Machine-learning estimates (not calculations):

bismuth orthovanadate in I41/a, antisite vanadium on the Bi sublattice by ML-r²SCAN with HSE06 band edges (remark: further charges may be stable) → (+/0) level relative to the valence band maximum 1.57 eV
BeCdGe2P4 in I-4, Cr substituting for Cd (Cr_{Cd}) by ML-r²SCAN with HSE06 band edges (remark: further charges may be stable) → (+/0) level relative to the valence band maximum 0.43 eV
N2O3Zr3 in Cm, Cl substituting for O (Cl_{O}) by ML-DFT-HSE06 (remark: further charges may be stable) → (+/0) level relative to the valence band maximum 3.53 eV
GaS5ScSr2 in Cmc21, Zr substituting for Sc (Zr_{Sc}) by ML-DFT-HSE06 (remark: further charges may be stable) → (+/0) level relative to the valence band maximum 2.36 eV
As4Ca3Cu2Zn2 in P-3m1, La substituting for Ca (La_{Ca}) by ML-DFT-HSE06 (remark: further charges may be stable) → (+/0) level relative to the valence band maximum 0.51 eV
terbium orthotantalate in C2/c, Zr substituting for Tb (Zr_{Tb}) by ML-DFT-HSE06 (remark: further charges may be stable; 4f levels left out) → (+/0) level relative to the valence band maximum 4.90 eV
Ba3La2Sb4 in C2/c, antisite La on the Ba sublattice (La_{Ba}) by ML-DFT-HSE06 (remark: further charges may be stable) → (+/0) level relative to the valence band maximum 0.70 eV
SrMgP3O2N5 in P21/c, S on N's site by ML-DFT-HSE06 (remark: further charges may be stable) → (+/0) level relative to the valence band maximum 3.81 eV
Bi4O11V2 in P-1, Cl substituting for O (Cl_{O}) by ML-r²SCAN with HSE06 band edges (remark: further charges may be stable) → (+/0) level relative to the valence band maximum 2.46 eV
As2LaLi3 in P63mc, As vacancy (V_{As}) by ML-r²SCAN with HSE06 band edges (remark: further charges may be stable) → (+/0) level relative to the valence band maximum 1.06 eV
AlP3Si in Pnma, O substituting for P (O_{P}) by ML-r²SCAN with HSE06 band edges (remark: further charges may be stable) → (+/0) level relative to the valence band maximum 0.77 eV
MgTe in F-43m, F on Te's site by ML-DD-RSH-CAM (remark: further charges may be stable) → (+/0) level relative to the valence band maximum 2.80 eV
magnesium carbodiimide in P63/mmc, S substituting for N (S_{N}) by ML-r²SCAN with HSE06 band edges (remark: further charges may be stable) → (+/0) level relative to the valence band maximum 2.71 eV
Al3Ca4LaO10 in Cm, O self-interstitial (O_{i}) by ML-r²SCAN with HSE06 band edges (remark: further charges may be stable) → (+/0) level relative to the valence band maximum 0.62 eV
Bi6MgO20V4 in P-1, antisite vanadium on the Bi sublattice by ML-DFT-HSE06 (remark: further charges may be stable) → (+/0) level relative to the valence band maximum 2.29 eV
magnesium wolframate in C2, Br substituting for O (Br_{O}) by ML-DD-RSH-CAM (remark: further charges may be stable) → (+/0) level relative to the valence band maximum 4.24 eV
Bi2O12S3 in P21/c, H in an interstitial position (H_{i}) by ML-DFT-HSE06 (remark: further charges may be stable) → (+/0) level relative to the valence band maximum 3.81 eV
B6Ba6O18SrZr in R-3, N substituting for O (N_{O}) by ML-DFT-HSE06 (remark: further charges may be stable) → (+/0) level relative to the valence band maximum 0.79 eV
AlBCu2Se4 in I-4, Eu substituting for Cu (Eu_{Cu}) by ML-r²SCAN with HSE06 band edges (remark: further charges may be stable) → (+/0) level relative to the valence band maximum 2.31 eV
wurtz-stannite Ag2S4SiZn, Al substituting for Zn (Al_{Zn}) by ML-DFT-HSE06 (remark: further charges may be stable) → (+/0) level relative to the valence band maximum 2.48 eV
Ga2As2CS4 in C2, F on S's site by ML-r²SCAN with HSE06 band edges (remark: further charges may be stable) → (+/0) level relative to the valence band maximum 1.15 eV
Ba2MgAs2 in Cmc21, Ge on Mg's site by ML-r²SCAN+rVV10 with HSE06 band edges (remark: further charges may be stable) → (+/0) level relative to the valence band maximum 0.70 eV
Al3O3P in R-3m, antisite Al on the P sublattice (Al_{P}) by ML-DFT-HSE06 (remark: further charges may be stable) → (+/0) level relative to the valence band maximum 2.39 eV
tripotassium hexafluoroaluminate in I4/m, F vacancy (V_{F}) by ML-r²SCAN with HSE06 band edges (remark: further charges may be stable) → (+/0) level relative to the valence band maximum 6.99 eV
scandium(III) nitride in Fm-3m, Hf substituting for Sc (Hf_{Sc}) by ML-DFT-HSE06 (remark: further charges may be stable) → (+/0) level relative to the valence band maximum 0.90 eV
CsHfLiTe3 in P-3m1, F substituting for Te (F_{Te}) by ML-r²SCAN+rVV10 with HSE06 band edges (remark: further charges may be stable) → (+/0) level relative to the valence band maximum 0.88 eV
BaMgBiF in P4/nmm, Al on Mg's site by ML-r²SCAN+rVV10 with HSE06 band edges (remark: further charges may be stable) → (+/0) level relative to the valence band maximum 1.44 eV
rock-salt cadmium monoxide, In substituting for Cd (In_{Cd}) by ML-DFT-HSE06 (remark: further charges may be stable) → (+/0) level relative to the valence band maximum 0.93 eV
Fe2MoP12 in Pbcn, Ge substituting for P (Ge_{P}) by ML-r²SCAN with HSE06 band edges (remark: further charges may be stable) → (+/0) level relative to the valence band maximum 0.15 eV
BiCa3N in Pm-3m, C substituting for N (C_{N}) by ML-DFT-HSE06 (remark: further charges may be stable) → (+/0) level relative to the valence band maximum 0.05 eV
SnMo2O8 in C2/c, Mo on Sn's site by ML-r²SCAN with HSE06 band edges (remark: further charges may be stable) → (+/0) level relative to the valence band maximum 3.03 eV
B5C7N4Rb in P3m1, antisite B on the Rb sublattice (B_{Rb}) by ML-r²SCAN with HSE06 band edges (remark: further charges may be stable) → (+/0) level relative to the valence band maximum 0.75 eV